Approximate values from a learned model for possibly hypothetical materials.

compound & theory & remark & valence-band edge of the first layer above that of the second layer [eV] \\
\hline
GaAs$_{0.0625}$Sb$_{0.9375}$/AlAs$_{0.5625}$Sb$_{0.4375}$, (001) orientation, at the in-plane lattice constant of InP & ML-HSE06 + spin-orbit coupling & this method failed a lab check & 0.94 \\
GaAs$_{0.625}$Sb$_{0.375}$/In$_{0.9375}$Ga$_{0.0625}$P, (110) orientation, at the in-plane lattice constant of InP & ML-HSE06 + spin-orbit coupling & this method failed a lab check & 0.79 \\
Hg$_{0.1875}$Mg$_{0.8125}$S/Si$_{0.34375}$Ge$_{0.625}$Sn$_{0.03125}$, (001) orientation, at the in-plane lattice constant of Si$_{0.72}$Ge$_{0.28}$ & ML-HSE06 + spin-orbit coupling & this method failed a lab check & -2.12 \\
Al$_{0.125}$Ga$_{0.875}$As$_{0.75}$P$_{0.25}$/GaAs$_{0.5625}$P$_{0.4375}$, (001) orientation, at the in-plane lattice constant of GaAs & ML-HSE06 + spin-orbit coupling & this method failed a lab check & -0.02 \\
Si$_{0.125}$Ge$_{0.875}$/Si$_{0.21875}$Ge$_{0.78125}$, (001) orientation, at the in-plane lattice constant of GaAs & ML-HSE06 + spin-orbit coupling & this method failed a lab check & 0.07 \\
In$_{0.25}$Ga$_{0.75}$As/Al$_{0.9375}$Ga$_{0.0625}$As, (001) orientation, at the in-plane lattice constant of GaAs & ML-HSE06 + spin-orbit coupling & this method failed a lab check & 0.64 \\
In0.5625Ga0.4375P/Ge on Ge(110) & ML-HSE06 + spin-orbit coupling & this method failed a lab check & -0.96 \\
Al$_{0.25}$Ga$_{0.75}$Sb/In$_{0.0625}$Al$_{0.9375}$As$_{0.625}$Sb$_{0.375}$, (001) orientation, at the in-plane lattice constant of InP & ML-HSE06 + spin-orbit coupling & this method failed a lab check & 0.86 \\
In$_{0.1875}$Ga$_{0.8125}$As/In$_{0.125}$Al$_{0.875}$As, (001) orientation, at the in-plane lattice constant of GaAs & ML-HSE06 + spin-orbit coupling & this method failed a lab check & 0.51 \\
In$_{0.0625}$Al$_{0.9375}$As$_{0.6875}$P$_{0.3125}$/In$_{0.375}$Al$_{0.625}$P, (001) orientation, at the in-plane lattice constant of GaAs & ML-HSE06 + spin-orbit coupling & this method failed a lab check & 0.19 \\
Al$_{0.625}$Ga$_{0.375}$As$_{0.125}$Sb$_{0.875}$/In$_{0.4375}$Ga$_{0.5625}$As$_{0.375}$Sb$_{0.625}$, (001) orientation, at the in-plane lattice constant of GaSb & ML-HSE06 + spin-orbit coupling & this method failed a lab check & -0.17 \\
In0.1875Al0.8125Sb/In0.5Ga0.5As0.5Sb0.5 on InP(001) & ML-HSE06 + spin-orbit coupling & this method failed a lab check & 0.04 \\
In0.1875Al0.8125As/Al0.9375Ga0.0625As on Ge(110) & ML-HSE06 + spin-orbit coupling & this method failed a lab check & 0.18 \\
Al$_{0.375}$Ga$_{0.625}$As/GaAs$_{0.125}$P$_{0.875}$, (001) orientation, at the in-plane lattice constant of In$_{0.625}$Ga$_{0.375}$P & ML-HSE06 + spin-orbit coupling & this method failed a lab check & -0.01 \\
In0.6875Ga0.3125Sb/AlAs0.1875Sb0.8125 on GaSb(001) & ML-HSE06 + spin-orbit coupling & this method failed a lab check & 0.73 \\
Si0.09375Ge0.90625/In0.1875Al0.75Ga0.0625P on GaAs(001) & ML-HSE06 + spin-orbit coupling & this method failed a lab check & 1.36 \\